formula & space group & method & result \\
\hline
(10-11)-oriented Ca1 Cr1 Ge3 surface & P6$_{3}$/mmc, hexagonal & ML-RPBE & *H$_{2}$O adsorption energy ΔE from RPBE -0.43 eV \\
(01-111)-oriented Ga4 Ni5 Rh2 Sb4 surface & R-3m, rhombohedral & ML-RPBE & RPBE-calculated oxygen adsorption energy ΔE_O* 0.71 eV \\